Estimates, from a fitted model

For each compound: ML-estimated thermal conductivity [W/(cm K)]; ML-estimated bulk modulus B [GPa]
YAgS2: 0.012 61
H4Tc: 0.19 70
Ag3NaAs4Se8: 0.0044 32
S2SmTl: 0.012 46
MgTe5Zn4: 0.041 47
Bi3Ca4O10Y (Cm, no. 8): 0.013 68
Ga12Os4Tb: 0.074 130
B2Gd4S6Se4Sr: 0.011 60